These calculated values have been blurred a little, so none is exact

α-Al2O3 [R-3c], Fe_Al substitution
functional: approximate HSE06
thermodynamic charge transition level (+2/+1) from the valence band: 0.39 eV